At the ML-r2SCAN with HSE06 band edges level, cadmium-site lithium in Cd1 F23 Y7 in Pm, No. 6 (remark: further charges may be stable) shows a transition level above valence band (0/-1) of 2.20 eV.
At the ML-HSE06 level, Br vacancy in C13SbN2H11Br2 in Cm (remark: further charges may be stable) shows a transition level above valence band (0/-1) of 2.87 eV.
According to ML-r2SCAN with HSE06 band edges, cadmium-site gold in Cd1 Ge1 P2 in I-42d, No. 122 (remark: further charges may be stable) has a transition level above valence band (0/-1) of 0.30 eV.
According to ML-r2SCAN+rVV10 with HSE06 band edges, tellurium-site nitrogen in Be1 Hg1 Te2 in I-42d, No. 122 (remark: further charges may be stable) has a transition level above valence band (0/-1) of 0.01 eV.
At the ML-r2SCAN with HSE06 band edges level, cadmium-site lithium in Cd1 F6 Sn1 in R-3, No. 148 (remark: further charges may be stable) shows a transition level above valence band (0/-1) of 2.28 eV.
At the ML-r2SCAN with HSE06 band edges level, hafnium-site aluminum in Ge2 Hf1 O6 in C2/c, No. 15 (remark: further charges may be stable) shows a transition level above valence band (0/-1) of 1.66 eV.
According to ML-DD-RSH-CAM, N on Te's site in BeTe in P63mc (remark: further charges may be stable) has a transition level above valence band (0/-1) of 0.10 eV.
At the ML-HSE06 level, phosphorus-site carbon in Na1 P1 in P212121, No. 19 (remark: further charges may be stable) shows a transition level above valence band (0/-1) of 0.86 eV.
According to ML-r2SCAN with HSE06 band edges, sulfur-site nitrogen in Ca7 Pb1 S2 Se6 in P4/mmm, No. 123 (remark: further charges may be stable) has a transition level above valence band (0/-1) of 0.06 eV.
At the ML-HSE06 level, interstitial H in PdSeO3 in P21/m (remark: further charges may be stable) shows a transition level above valence band (0/-1) of 1.94 eV.
At the ML-r2SCAN with HSE06 band edges level, O vacancy in MgCuO2 in P21/c (remark: further charges may be stable) shows a transition level above valence band (0/-1) of 2.67 eV.
According to ML-r2SCAN with HSE06 band edges, the antimony self-interstitial in Ga1 O4 Sb1 in P2/c, No. 13 (remark: further charges may be stable) has a transition level above valence band (0/-1) of 3.62 eV.
According to ML-r2SCAN with HSE06 band edges, strontium-site lithium in O3 Sn1 Sr1 in I4mm, No. 107 (remark: further charges may be stable) has a transition level above valence band (0/-1) of 0.87 eV.
At the ML-HSE06 level, tellurium-site nitrogen in Ge1 Te1 in R3m, No. 160 (remark: further charges may be stable) shows a transition level above valence band (0/-1) of 0.00 eV.
At the ML-r2SCAN with HSE06 band edges level, silicon-site arsenic in Cd1 Cu2 S2 Si1 Te2 in Fmm2, No. 42 (remark: further charges may be stable) shows a transition level above valence band (0/-1) of 0.79 eV.
According to ML-r2SCAN with HSE06 band edges, aluminum-site magnesium in Al1 Cu1 S1 Se1 in I212121, No. 24 (remark: further charges may be stable) has a transition level above valence band (0/-1) of 0.17 eV.
According to ML-HSE06, aluminum-site magnesium in Al3 N1 O3 in R-3m, No. 166 (remark: further charges may be stable) has a transition level above valence band (0/-1) of 0.71 eV.
At the ML-DD-RSH-CAM level, N on Te's site in Cu2InAlTe4 in I-4 (remark: further charges may be stable) shows a transition level above valence band (0/-1) of 0.06 eV.
According to ML-HSE06, chlorine-site iron in Br1 Cl2 O1 Ta1 in C2/m, No. 12 (remark: further charges may be stable) has a transition level above valence band (0/-1) of 2.95 eV.
According to ML-r2SCAN with HSE06 band edges, fluorine-site oxygen in Ba1 Cu1 F1 S1 in P4/nmm, No. 129 (remark: further charges may be stable) has a transition level above valence band (0/-1) of 0.11 eV.
According to ML-r2SCAN with HSE06 band edges, selenium-site nitrogen in Mg2 S4 Se1 Zn3 in I-4m2, No. 119 (remark: further charges may be stable) has a transition level above valence band (0/-1) of 0.84 eV.
At the ML-r2SCAN+rVV10 with HSE06 band edges level, oxygen-site arsenic in N2 O2 Pt1 in R-3m, No. 166 (remark: further charges may be stable) shows a transition level above valence band (0/-1) of 2.04 eV.
According to ML-HSE06, phosphorus-site oxygen in P2 Si1 in Pbam, No. 55 (remark: further charges may be stable) has a transition level above valence band (0/-1) of 1.55 eV.
According to ML-HSE06, N on O's site in C12H10MgO5S in C2/c (remark: further charges may be stable) has a transition level above valence band (0/-1) of 1.78 eV.
At the ML-r2SCAN with HSE06 band edges level, a vacancy on the scandium sublattice in Ge1 Sc2 Se4 in R-3m, No. 166 (remark: further charges may be stable) shows a transition level above valence band (0/-1) of 0.04 eV.
According to ML-r2SCAN+rVV10 with HSE06 band edges, selenium-site arsenic in Cd1 Cu2 Se2 Si1 Te2 in Fmm2, No. 42 (remark: further charges may be stable) has a transition level above valence band (0/-1) of 0.27 eV.
According to ML-HSE06, Sn on Bi's site in Si3Ag9Bi2Sb3O21 in P63/m (remark: further charges may be stable) has a transition level above valence band (0/-1) of 1.53 eV.
At the ML-HSE06 level, antisite molybdenum on the tellurium sublattice in Mo1 O10 Sc2 Te2 in P63/mmc, No. 194 (remark: further charges may be stable) shows a transition level above valence band (0/-1) of 3.42 eV.
According to ML-r2SCAN+rVV10 with HSE06 band edges, tin-site aluminum in chalcopyrite MgSnSb2 (remark: further charges may be stable) has a transition level above valence band (0/-1) of 0.01 eV.
At the ML-r2SCAN+rVV10 with HSE06 band edges level, Se on Cl's site in Cd2AsCl2 in P21/c (remark: further charges may be stable) shows a transition level above valence band (0/-1) of 0.06 eV.
According to ML-r2SCAN with HSE06 band edges, O vacancy in NbO(AsO4) in P212121 (remark: further charges may be stable) has a transition level above valence band (0/-1) of 3.64 eV.